Properties predicted by machine learning:

crystal & space group & system & theory & r²SCAN adsorption energy of H [eV] \\
\hline
Mo2FeRh2 & P4/mbm & (201) surface & ML-r2SCAN & -0.83 \\